Estimates, from a fitted model

compound | ML-estimated atomic volume [Å³]
Ba5O21Pr8Zn4 | 15.2
Ni0.92Pt0.08 | 11.3
Zn0.5Ge0.5Se | 24
K7VP4 (space group Pmn21) | 31
Os12P7Zr2 (space group #174) | 14.0
Nd5Zn2Sb | 28
Ba4Ta2MnSeO12 | 14.4
Ge3Na7O18P3Pb | 12.6
Ag5CsS3 | 23
Cr4H12I4OTe2 | 18.2